* TaW2N5 in P63mc, (11-20) surface: ML-r2SCAN workfunction 4.91 eV
* Co6CuP6PdO23 in C2: ML-r²SCAN+U+rVV10 enthalpy of formation -1.96 eV/atom
* In4Rb2Se7 in P213: ML-r2SCAN conduction-band effective mass 0.240 m_0
* Mg2CrO3 in Ibam, (110) surface: ML-r²SCAN+U surface energy σ 1.13 J m⁻²
* Ca2O4Zr in P4122: ML-HSE06 estimated E_gap 5.96 eV
* MoO3Pb in Pbam: ML-r2SCAN valence-band hole effective mass 1.03 m_0
* amorphous Al-Ge-O (cation ratio Al:Ge = 74:26): ML-r²SCAN+rVV10 (remark: a learned potential made the glass) per-atom formation energy -2.78 eV/atom
* Au2La2Sn in P4/mbm, (111) facet: ML-RPBE CH3 adsorption energy (RPBE) 0.67 eV
* amorphous Ta-doped SiO2 (3 cation % Ta): ML-HSE06 (remark: a learned potential made the glass) estimated band gap Eg including band-tail states 6.26 eV
* crystalline AuMo/amorphous ZrO2 gate stack: ML-r2SCAN (remark: a learned potential made the glass) work per unit area to separate the interface without relaxation 1.96 J m⁻²
* BaSiF6 in R-3m: ML-HSE06 estimated E_gap 10.08 eV
* BaGaGeNSr in P212121: ML-r2SCAN (remark: without LO-TO splitting) ω_max(Γ) 612 cm^-1
* NiAl on 4H-SiC(000-1): ML-r²SCAN with HSE06 band edges (remark: this method failed a lab check) n-type SBH 1.49 eV
* CaPd2Cu2 in P21/m: ML-r2SCAN G-modulus 33.0 GPa
* Al4CuGa8Li3O24 in P2: ML-r2SCAN estimated E_gap 0.82 eV
* K3Lu2Nb3O12 in C2/c, (010) facet: ML-r2SCAN surface energy σ 0.60 J m⁻²